formula, theory, remark, E_v(film) - E_v(substrate) [eV]
"lanthanum fluorosulfide (001)/germanium(110) interface, fit 2", ML-r2SCAN+rVV10 with HSE06 band edges, -, -2.7
R-3 MgPSe3(0001) on R-3c LaAlO3(01-12), ML-r2SCAN+rVV10 with HSE06 band edges, -, -0.6
Fm-3m KCl(100) on R-3m RbYS2(10-11), ML-r2SCAN+rVV10 with HSE06 band edges, -, -1.9
"Fd-3m C(100) on F-43m InP(111)A, fit 2", ML-r2SCAN+rVV10 with HSE06 band edges, -, -0.3
potassium bromide (100)/cubic carbon(100) interface, ML-r2SCAN+rVV10 with HSE06 band edges, -, -0.2
P-3m1 Pr2O2Se(01-11) on Cmcm La3TaO7(110), ML-r2SCAN+rVV10 with HSE06 band edges, 4f levels left out, 1.2
magnesium iodide (0001)/praseodymium oxyselenide (011̄1) interface, ML-r2SCAN+rVV10 with HSE06 band edges, 4f levels left out, -1.8
Ag₂BaSnSe₄(001)/tin niobate (100) interface, ML-r2SCAN+rVV10 with HSE06 band edges, -, 1.1
indium tantalate (110)/germanium nitride (101̄0) interface, ML-r2SCAN+rVV10 with HSE06 band edges, -, -2.0
"indium antimonide (111)A/indium monosulfide (100) interface, fit 2", ML-r2SCAN+rVV10 with HSE06 band edges, -, 1.7
titanium dioxide (110) (P4₂/mnm)/palladium tetrafluoride (100) interface, ML-r2SCAN+rVV10 with HSE06 band edges, -, 0.8
Imma NiFe2O4(010) [spinel (110)] on F-43m GaAs(110), ML-r2SCAN+rVV10 with HSE06 band edges, -, -1.4